ML-r2SCAN predicts that the neutral point defect V_N in BaGeN [#129] (N-rich conditions) has a defect formation enthalpy ΔHf of 0.90 eV.
ML-r2SCAN gives a neutral B vacancy in MgCuB3 [P21/m] (B-rich) a defect formation enthalpy ΔHf of 1.66 eV.
ML-r2SCAN gives a neutral O vacancy in Zn35CrO36 [P3m1] (O-rich) a defect formation enthalpy ΔHf of 3.79 eV.
ML-r2SCAN+rVV10 gives a neutral Ag vacancy in Ag2HgSiO4 [I-42m] (Ag-rich) a defect formation enthalpy ΔHf of 0.70 eV.
ML-r2SCAN gives the neutral point defect V_Y in O₁₂Sr₉Y₂ [#164] (Y-rich conditions) a defect formation enthalpy ΔHf of 13.25 eV.
ML-r2SCAN predicts that the neutral point defect V_N in GaN₄Ti₃ [#65] (N-rich conditions) has a defect formation enthalpy ΔHf of 2.26 eV.
ML-r2SCAN+U predicts that the neutral point defect V_S in Mo₃S₆Y [#146] (S-rich conditions) has a defect formation enthalpy ΔHf of 3.46 eV.
ML-r2SCAN predicts that the neutral point defect V_Se in Ag₈MnSe₆ [#31] (Se-rich conditions) has a defect formation enthalpy ΔHf of 1.03 eV.
ML-r2SCAN predicts that a neutral As vacancy in Mg5Si5Sn2As9P [P-1] (As-rich) has a defect formation enthalpy ΔHf of 2.37 eV.
ML-r2SCAN predicts that a neutral Ti vacancy in Y24HfTi24Rh7 [Cmcm] (Ti-rich) has a defect formation enthalpy ΔHf of 0.88 eV.
ML-r2SCAN+rVV10 predicts that a neutral V vacancy in Ag2V3TeS6 [P-4] (V-rich) has a defect formation enthalpy ΔHf of 4.08 eV.
ML-HSE06 gives the neutral point defect V_O in C₆H₁₁NO₂ [#2] (O-rich conditions) a defect formation enthalpy ΔHf of 3.30 eV.
ML-r2SCAN gives the neutral point defect V_Sc in LuSc₆Te₅ [#12] (Sc-rich conditions) a defect formation enthalpy ΔHf of 0.18 eV.
ML-r2SCANh gives the neutral point defect V_O in Ga₂O₃ (gallium(III) oxide) [#9] (O-rich conditions) a defect formation enthalpy ΔHf of 3.69 eV.
ML-r2SCAN predicts that a neutral Cu vacancy in Sc6Cu17Mn7 [Fm-3m] (Cu-rich) has a defect formation enthalpy ΔHf of 0.91 eV.
ML-r2SCAN gives the neutral point defect v_Ga in GaVO₄ (gallium vanadate) [#13] (Ga-rich conditions) a defect formation enthalpy ΔHf of 8.32 eV.
ML-r2SCAN gives a neutral Hg vacancy in HgIn2O4 [Pnma] (Hg-rich) a defect formation enthalpy ΔHf of 3.31 eV.
ML-r2SCAN gives the neutral point defect V_Ir in FeIr₇ [#225] (Ir-rich conditions) a defect formation enthalpy ΔHf of 1.86 eV.
ML-r2SCAN gives the neutral point defect V_Si in BSi₂ [#62] (Si-rich conditions) a defect formation enthalpy ΔHf of 2.57 eV.
ML-r2SCAN predicts that the neutral point defect V_O in B₈CuIn₂O₁₆ [#9] (O-rich conditions) has a defect formation enthalpy ΔHf of 4.52 eV.
ML-r2SCAN gives the neutral point defect V_Ti in TiZn₂ [#225] (Ti-rich conditions) a defect formation enthalpy ΔHf of 1.93 eV.
ML-r2SCAN predicts that a neutral As vacancy in AuCuAs [Pnma] (As-rich) has a defect formation enthalpy ΔHf of 0.78 eV.
ML-r2SCAN predicts that the neutral point defect V_O in Al₂Cu₃O₉Sn₃ [#1] (O-rich conditions) has a defect formation enthalpy ΔHf of 3.20 eV.
ML-r2SCAN predicts that the neutral point defect V_Ni in Au₂CaLa₇Ni₄ [#143] (Ni-rich conditions) has a defect formation enthalpy ΔHf of 0.44 eV.
ML-r2SCAN+rVV10 predicts that a neutral O vacancy in Bi4Te3O3 [R3m] (O-rich) has a defect formation enthalpy ΔHf of 2.86 eV.
ML-r2SCAN+U predicts that the neutral point defect V_F in CaF₅Ti [#15] (F-rich conditions) has a defect formation enthalpy ΔHf of 6.12 eV.
ML-r2SCAN gives the neutral point defect V_B in LiBC (lithium borocarbide) [#194] (B-rich conditions) a defect formation enthalpy ΔHf of 5.23 eV.
ML-r2SCAN gives the neutral point defect V_Si in AlCrSSeSi₄ [#119] (Si-rich conditions) a defect formation enthalpy ΔHf of 1.62 eV.
ML-r2SCAN+rVV10 gives a neutral S vacancy in NiS2 [C2/c] (S-rich) a defect formation enthalpy ΔHf of 1.89 eV.
ML-r2SCAN predicts that a neutral Hf vacancy in Hf3Ge [I-4] (Hf-rich) has a defect formation enthalpy ΔHf of 2.68 eV.
ML-r2SCAN gives the neutral point defect V_Y in Co₂Ge₇Y₃ [#65] (Y-rich conditions) a defect formation enthalpy ΔHf of 3.62 eV.
ML-r2SCAN predicts that the neutral point defect V_Mn in FeMnSi [#62] (Mn-rich conditions) has a defect formation enthalpy ΔHf of 1.88 eV.